Predictions of a model fitted to DFT for materials that may not exist (not calculations):

We ran ML-r²SCAN+rVV10 with HSE06 band edges on the RuAl(110)/1L-WS2 junction (remark: this method failed a lab check) and found that its n-SBH is 0.8 eV.
When monolayer GaTe on Ir(110) is calculated with ML-r²SCAN+rVV10 with HSE06 band edges (remark: this method failed a lab check), the n-SBH is 0.8 eV.
When monolayer WSe2 on Pt(111) is calculated with ML-r²SCAN+rVV10 with HSE06 band edges (remark: this method failed a lab check), the n-SBH is 1.2 eV.
When the CuZn(110)/1L-PtSe2 junction is calculated with ML-r²SCAN+rVV10 with HSE06 band edges (remark: this method failed a lab check), the n-SBH is 0.9 eV.
When the Sb(01-12)/1L-WSi2N4 junction is calculated with ML-r²SCAN+rVV10 with HSE06 band edges (remark: this method failed a lab check), the n-SBH is 1.1 eV.
When the VS2/1L-PdSe2 junction is calculated with ML-r²SCAN+rVV10 with HSE06 band edges (remark: this method failed a lab check), the n-SBH is 1.6 eV.
When monolayer ZrSe2 on TiC(100) is calculated with ML-r²SCAN+rVV10 with HSE06 band edges (remark: this method failed a lab check), the n-SBH is 0.3 eV.
We ran ML-r²SCAN+rVV10 with HSE06 band edges on monolayer HfSe2 on Ti3C2Cl2 (remark: this method failed a lab check) and found that its n-SBH is 0.2 eV.